Calculated results with some random noise added

| compound | space group | system | functional | remark | result |
|---|---|---|---|---|---|
| baddeleyite-type HfO2 | - | La_Hf-Mg_Hf complex | approximate HSE06 | the host may rearrange around La_Hf–Mg_Hf(-1) | binding energy of the complex formed via La_Hf(-1) + Mg_Hf(0) → La_Hf–Mg_Hf(-1) 0.89 eV |
| α-quartz SiO2 | - | 1NN complex of one O atom in an interstitial position with interstitial O | approximate HSE06 | - | binding energy (positive if they attract) (O_i(0) + O_i(+1) → O_i–O_i(+1)) 1.64 eV |
| 4H-SiC | P63mc | phosphorus at a carbon site paired with titanium at a silicon site | approximate HSE06 | - | reaction energy gain for P_C(+1) + Ti_Si(-1) → P_C–Ti_Si(0) 1.49 eV |
| HfZrO4 | Pc | one Ti atom in place of a host Hf atom and a single Ga atom replacing Hf side by side, an ordered alloy | approximate HSE06 | - | association energy for Ga_Hf(-1) + Ti_Hf(-2) → Ga_Hf–Ti_Hf(-3) -0.27 eV |
| alpha-GaN | - | F on the N sublattice immediately neighbouring C substituting for Ga | approximate HSE06 | - | binding energy (positive if they attract) (C_Ga(+1) + F_N(+2) → C_Ga–F_N(+3)) 0.89 eV |
| diamond cubic Si | Fd-3m | Ge-on-Si substitution and an extra Na atom between lattice sites on neighbouring sites | approximate HSE06 | - | binding energy (Fermi level at the valence band's top) -0.01 eV |
| monoclinic ZrO2 | - | complex of the Cl_O substitutional defect and a single N atom replacing O at nearest-neighbour separation | approximate HSE06 | Cl_O–N_O(+6) may not be converged | association energy for Cl_O(+1) + N_O(+5) → Cl_O–N_O(+6) 0.19 eV |
| sapphire (Al2O3) | - | C on Al's site next to C on Al's site | approximate HSE06 | - | complex binding energy for total charge +2 1.53 eV |